1. SrSi/GaN (0001) interface: ML-r2SCAN with HSE06 band edges (remark: this method failed a lab check) Ec − EF at the interface 0.3 eV
2. Tm2RuSi2 (Immm), (019) surface: ML-DFT (r2SCAN) work function 3.7 eV
3. AgInGeTe4 (I-4): ML-hybrid DFT (HSE06) clamped-ion dielectric permittivity ε(∞) 10
4. Tl3TaS4 (I-43m): an ML model of an optimally tuned hybrid with spin-orbit coupling predicted energy gap 3.4 eV
5. β-AlInxGa1−xO3 (x = 0.25)/β-AlGaO3, pseudomorphic on β-Al0.75Ga1.25O3(−201): an ML model of a dielectric-dependent hybrid+SOC (remark: this method failed a lab check) conduction band step from β-AlIn0.25Ga0.75O3 to β-AlGaO3 0.2 eV
6. GaGe2Si4As (Pmm2), interstitial Li: an ML model of the study of a defect (r2SCAN, against HSE06's band edges) (remark: further charges may be stable) defect formation energy E_f (EF at midgap, most favorable chemical potentials) 0.6 eV
7. MgTe/Hg0.4375Cd0.5Mg0.0625Te, pseudomorphic on CdTe(001): ML-HSE06+SOC (remark: this method failed a lab check) conduction band step from MgTe to Hg0.4375Cd0.5Mg0.0625Te -1.5 eV
8. AgCuCdGeSe4 (I-4), nitrogen incorporated on the germanium sublattice (N_Ge): ML-hybrid DFT (HSE06) (remark: further charges may be stable) (+1/0) CTL above the VBM 0.5 eV
9. ordered Hg0.25Zn0.75S (P-43m), hydrogen interstitial (H_i): an ML model of the study of a defect (r2SCAN+rVV10, against HSE06's band edges) (remark: further charges may be stable) defect formation energy E_f (EF at midgap, most favorable chemical potentials) 1.4 eV
10. RuAl (110)/VB (101) (CrB type) interface: ML-r2SCAN+rVV10 (remark: this method failed a lab check) W_sep 4.5 J m⁻²
11. BaBiCoO4 (P-1): ML-r2SCAN+U ΔHf -1.8 eV atom⁻¹
12. Pn-3m SiC2N4(110) on F-43m InP(110): ML-r2SCAN+rVV10 with HSE06 band edges valence band step from InP to SiC2N4 -1.7 eV